Gd$_2$TiO$_5$ in P2$_1$/c / ML-r2SCAN meta-GGA / separation of the two highest valence bands in the VBM spin channel: 0.004 eV
AgGe2Te3 in Immm / ML-r2SCAN+rVV10 / magnetization M: 0.000 μB per atom
Li$_3$BiSe$_3$ in R$\bar{3}$ / ML-r2SCAN+rVV10 shifted to the HSE06 gap / estimated onset–gap separation (E$_{onset}$ − E$_{gap}$): 0.137 eV
MgTl2Bi in Cmcm / ML-vdW-DF-cx / atomic volume: 28.6 Å³/atom
Be$_8$Al$_4$AsP$_3$N$_{16}$ in I$\bar{4}$ / ML-r2SCAN meta-GGA / average LO phonon energy: 110.2 meV
amorphous La50Sc32Ba18 oxide / ML-r2SCAN+rVV10 (remark: a learned potential made the glass) / average distance between bonded atoms: 2.412 Å
Ga$_3$Te$_3$I in Pnma / ML-r2SCAN+rVV10 / density of states effective mass of holes: 2.02 m₀
TmBiO$_4$ in P2$_1$/c, 300 K / ML-r2SCAN meta-GGA / median mean free path Λ of thermal energy carriers: 22.7 nm
InAl$_7$N$_8$ in Cm, 300 K / ML-r2SCAN meta-GGA / lattice heat conductivity: 90 W/mK
LaGaO3 in Pnma, N on O's site, in the growth that favours it most / ML-r2SCAN with HSE06 band edges (remark: further charges may be stable) / E$_f$(q = -1, E$_F$ = E$_{VBM}$): 4.79 eV
Rb$_6$HfTiO$_2$F$_{10}$ in Cm / ML-r2SCAN shifted to the HSE06 gap / direct-transition absorption coefficient α(589 nm): 0.0 per μm
NiPd$_5$As in R$\bar{3}$m / ML-r2SCAN meta-GGA / abs(P(E$_F$)): 0.4 %